Note: every value here is a machine-learned estimate of the named method's result; none was calculated or measured. Some random noise has been added.

For the solute segregation energy (energy with the dopant at its preferred interface site less that with it in the semiconductor) for the LaSn3/Si(001) interface with substitutional As (remark: an idealized interface), the ML-r2SCAN value is -1.0 eV.
Modelling the Cr interstitial at the interface between Ga and Si(110) (remark: an idealized interface) with ML-r2SCAN, one finds that the segregation energy (minimum dopant energy over interface sites minus its energy within the semiconductor) is about -1.9 eV.
The ML-r2SCAN value of the interface segregation energy for an extra Au atom between lattice sites at the junction of YGe (CrB type) and Si(111) (remark: an idealized interface) is -3.5 eV.
If you need the segregation energy (energy change on moving the dopant from inside the semiconductor to its most stable interface site) for one Zn atom in an interstitial position at the Si(111) face beneath a layer of Gd5Si3 (remark: an idealized interface), ML-r2SCAN gives about -2.2 eV.
Applied to an interstitial Zn atom placed at the Au-on-Si(111) interface (remark: an idealized interface), ML-r2SCAN gives the dopant segregation energy as -2.27 eV.
As for interstitial Cr where amorphous Sc0.9Al0.1O1.5 meets Si(001) (remark: an idealized interface; a learned potential made the glass), the bulk-to-interface transfer energy (dopant energy at the best interface site minus that in the semiconductor) with ML-r2SCAN comes out at -0.1 eV.
In this work, the solute segregation energy (energy with the dopant at its preferred interface site less that with it in the semiconductor) for one Ni atom in an interstitial position at the interface of Si(001) with an overlayer of Hf5Ga3 (remark: an idealized interface) at the ML-r2SCAN level is -1.9 eV.
At the ML-r2SCAN level, the segregation energy (dopant energy at the best interface site minus that inside the semiconductor) for a substitutional B atom at the Si(111) face beneath a layer of IrGe (remark: an idealized interface) is about 0.1 eV.
For Sb occupying one Si site at the Si(001) face beneath a layer of amorphous ErLaO3 (remark: an idealized interface; a learned potential made the glass), the ML-r2SCAN segregation energy (negative when the best interface site is more stable than a site inside the semiconductor) is -0.4 eV.
The table lists the ML-r2SCAN dopant segregation energy (positive if the dopant prefers the semiconductor interior to every interface site) for an interface between NiSi2 and Ge(110) containing substitutional Se on the Ge site (remark: an idealized interface) as -1.6 eV.
With exchange and correlation described by ML-r2SCAN, the segregation energy (dopant energy at the best interface site minus that inside the semiconductor) for an extra Pt atom between lattice sites at the interface that Si(001) forms with amorphous Nb2O5 (remark: an idealized interface; a learned potential made the glass) is -1.92 eV.
The ML-r2SCAN functional places the minimum segregation energy (interface minus semiconductor interior, at the most favourable site) for Zr at an interstitial site in the interfacial region of Nb5Si3/Ge(111) (remark: an idealized interface) at about -2.75 eV.
If you need the segregation energy (negative when the best interface site is more stable than a site inside the semiconductor) for one Pd atom in an interstitial position at an interface site in the La5Si3/Ge(111) stack (remark: an idealized interface), ML-r2SCAN gives about -2.08 eV.
In the ML-r2SCAN description of Li at an interstitial site where amorphous Ta0.7La0.3O2.2 meets Si(001) (remark: an idealized interface; a learned potential made the glass), the interfacial segregation energy is about -1.99 eV.
The predicted segregation energy per dopant atom for Be substituting for Si at an interface site in the ReSi/SiGe(001) stack (remark: an idealized interface), using ML-r2SCAN, is about -0.81 eV.
In the case of the S-on-Si substitution in the interfacial region of TiCu2Al (relaxed from COD 1541231)/Si(110) (remark: an idealized interface), the interface segregation energy (referenced to the dopant inside the semiconductor, negative if the best interface site attracts it) from ML-r2SCAN is -3.4 eV.
